Estimated by a model fitted to DFT

Calculations on Mn migration by the interstitial mechanism in ZnSe (space group F-43m) (zinc-blende, charge +2) with surrogate r²SCAN yield a migration barrier of 0.57 eV.
Calculations on Be on Zr's site next to F on O's site in monoclinic ZrO2 (space group P21/c) with surrogate HSE06 (remark: shallow levels aren't counted) yield a (−/+) CTL above the VBM of 1.18 eV.
Calculations on Al on Cu's site next to Na on Cu's site in Cu2O (space group Pn-3m) with ML-predicted HSE06 yield a pair binding energy (energy cost of separating the pair) for p-type limit, E_F = E_v of -2.3 eV.
Calculations on a nitrogen interstitial adjacent to a substitutional beryllium impurity at the gallium site (Nᵢ–Be_Ga) in α-GaN with estimated HSE06 yield a pair binding energy (energy cost of separating the pair) for Be_Ga⁰ + Nᵢ²⁺ -> (Be_Ga-Nᵢ)²⁺ of 2.75 eV.
With estimated r²SCAN, we obtain for Vac_Si-mediated Sc_Si diffusion in diamond-cubic Si (1+ charge state) a migration barrier of 2 eV.
With surrogate HSE06, we obtain for interstitial chromium adjacent to a substitutional niobium impurity at the hafnium site (Crᵢ–Nb_Hf) in monoclinic HfO₂ (remark: shallow levels aren't counted) a (4+/5+) CTL above the VBM of 1.01 eV.
Calculations on a substitutional germanium impurity at the boron site adjacent to a substitutional carbon impurity at the nitrogen site (GeB–CN) in c-BN with ML-HSE06 yield a pair binding energy (energy cost of separating the pair) for C_N⁻ + Ge_B⁺ -> (C_N-Ge_B)⁰ of 1.26 eV.
With ML-estimated HSE06, we obtain for interstitial lithium adjacent to a substitutional phosphorus impurity at the oxygen site (Liᵢ–P_O) in alpha-Al₂O₃ a pair binding energy (energy cost of separating the pair) for P_O⁺ + Liᵢ⁺ -> (P_O-Liᵢ)²⁺ of 0.03 eV.
Calculations on a substitutional tellurium impurity at the oxygen site adjacent to a substitutional magnesium impurity at the indium site (TeO–MgIn) in monoclinic InGaZnO₄ (space group P2/m) (chemically ordered alloy) with estimated HSE06 yield a pair binding energy (energy cost of separating the pair) for Mg_In⁻ + Te_O⁺ -> (Mg_In-Te_O)⁰ of 0.91 eV.
Calculations on interstitial cobalt adjacent to a substitutional magnesium impurity at the titanium site (Coᵢ–Mg_Ti) in anatase TiO₂ (space group I4₁/amd) with surrogate HSE06 (remark: shallow levels aren't counted) yield a (0/+) CTL above the VBM of 1.71 eV.
With ML-HSE06, we obtain for interstitial lithium adjacent to substitutional antimony (Liᵢ–Sb_Ge) in diamond-cubic Ge a pair binding energy (energy cost of separating the pair) for Sb_Ge⁺ + Liᵢ⁺ + 2 e⁻ -> (Sb_Ge-Liᵢ)⁰ of -0.08 eV.
With estimated HSE06, we obtain for Mg on C's site next to interstitial O in 4H-SiC (space group P63mc) a pair binding energy (energy cost of separating the pair) for neutral pair from neutral constituents of 2.14 eV.
With estimated HSE06, we obtain for a substitutional rhenium impurity at the zinc site adjacent to a substitutional sodium impurity at the zinc site (ReZn–NaZn) in wurtzite ZnO (space group P6₃mc) a pair binding energy (energy cost of separating the pair) for neutral pair from neutral constituents of 3.12 eV.
With ML-predicted HSE06, we obtain for a silicon vacancy defect adjacent to a substitutional bismuth impurity at the silicon site (VSi–BiSi) in zinc-blende Si₀.₅Ge₀.₅ (chemically ordered alloy) a pair binding energy (energy cost of separating the pair) for Bi_Si⁺ + Vac_Si²⁻ -> (Bi_Si-Vac_Si)⁻ of 1.05 eV.
Calculations on substitutional tin adjacent to substitutional selenium (SnC–SeC) in cubic diamond (C) with estimated HSE06 yield a pair binding energy (energy cost of separating the pair) for Se_C⁺ + Sn_C⁰ -> (Se_C-Sn_C)⁺ of -1.37 eV.
With ML-predicted r²SCAN, we obtain for Vac_As-mediated Cl_As diffusion in zinc-blende GaAs (3+ charge state) a migration barrier of 2.33 eV.
Calculations on Ag on Ga's site next to interstitial vanadium (V, which isn't a vacancy) in beta-Ga2O3 (space group C2/m) with ML-estimated HSE06 yield a pair binding energy (energy cost of separating the pair) for E_F = E_v + E_g/2 of 2.76 eV.
With ML-estimated HSE06, we obtain for a substitutional silicon impurity at the tungsten site adjacent to a substitutional niobium impurity at the tungsten site (SiW–NbW) in 2H-WSe₂ a pair binding energy (energy cost of separating the pair) for n-type limit, E_F = E_c of -0.91 eV.
Calculations on a substitutional zinc impurity at the yttrium site adjacent to a substitutional potassium impurity at the yttrium site (ZnY–KY) in cubic Y₂O₃ (space group Ia3̄) with ML-estimated HSE06 (remark: shallow levels aren't counted) yield a (−/0) CTL above the VBM of 1.08 eV.
With ML-r²SCAN, we obtain for molybdenum interstitial migration in garnet Y₃Al₅O₁₂ (neutral charge state) a migration barrier of 0.98 eV.
Calculations on a substitutional gallium impurity at the strontium site adjacent to a substitutional boron impurity at the strontium site (GaSr–BSr) in antiferrodistortive SrTiO₃ with ML-HSE06 (remark: shallow levels aren't counted) yield a (2+/3+) CTL above the VBM of 0.33 eV.
With ML-predicted HSE06, we obtain for a substitutional selenium impurity at the nitrogen site adjacent to a substitutional sulfur impurity at the nitrogen site (SeN–SN) in wurtzite AlN (space group P6₃mc) a pair binding energy (energy cost of separating the pair) for S_N⁰ + Se_N⁺ -> (S_N-Se_N)⁺ of 0.04 eV.
Calculations on Lu on Ge's site next to Mg on Ge's site in α-quartz GeO2 (space group P3121) with ML-predicted HSE06 (remark: shallow levels aren't counted) yield a (−/0) CTL above the VBM of 2.3 eV.
Calculations on interstitial vanadium adjacent to a substitutional hafnium impurity at the silicon site in sinoite (Si₂N₂O) with estimated HSE06 yield a pair binding energy (energy cost of separating the pair) for Hf_Si⁻ + vanadiumᵢ⁻ -> (Hf_Si-vanadiumᵢ)²⁻ of 0.67 eV.
Calculations on Vac_O-mediated P_O diffusion in hexagonal La₂O₃ (1- charge state) with ML-estimated r²SCAN yield a migration barrier of 2.82 eV.
With ML-predicted HSE06, we obtain for a substitutional zinc impurity at the tungsten site adjacent to a substitutional nitrogen impurity at the sulfur site (ZnW–NS) in tungstenite (WS₂) (space group P6₃/mmc) a pair binding energy (energy cost of separating the pair) for N_S⁻ + Zn_W⁻ -> (N_S-Zn_W)²⁻ of -0.27 eV.
With surrogate HSE06, we obtain for a tin vacancy defect adjacent to a substitutional copper impurity at the tin site (VSn–CuSn) in rutile SnO₂ (remark: shallow levels aren't counted) a (+/2+) CTL above the VBM of 0.04 eV.
Calculations on vanadium interstitial migration in zinc-blende AlAs (neutral charge state) with ML-estimated r²SCAN yield a migration barrier of 1.61 eV.
Calculations on a nitrogen vacancy defect adjacent to a substitutional gallium impurity at the nitrogen site (VN–GaN) in beta-Si₃N₄ with surrogate HSE06 yield a pair binding energy (energy cost of separating the pair) for n-type limit, E_F = E_c of 0.22 eV.
Calculations on a substitutional potassium impurity at the hafnium site adjacent to a substitutional aluminum impurity at the silicon site (KHf–AlSi) in tetragonal HfSiO₄ (space group I4₁/amd) with estimated HSE06 (remark: shallow levels aren't counted) yield a (4−/3−) CTL above the VBM of 2.55 eV.
With ML-predicted HSE06, we obtain for Na on Ga's site next to S on P's site in zinc-blende GaP (space group F-43m) a pair binding energy (energy cost of separating the pair) for n-type limit, E_F = E_c of 1.3 eV.
Calculations on interstitial lithium adjacent to a substitutional aluminum impurity at the molybdenum site (Liᵢ–Al_Mo) in molybdenite (MoS₂) (space group P6₃/mmc) with surrogate HSE06 yield a pair binding energy (energy cost of separating the pair) for Al_Mo²⁻ + Liᵢ⁺ -> (Al_Mo-Liᵢ)⁻ of 0.98 eV.